Surrogate-model predictions

compound, functional, remark, work of separation [J/m²]
Nb3Se4(10-10) on top of InGaP2(100) [zincblende (110)], estimated r²SCAN+rVV10, this method failed a lab check: work of separation, 1.07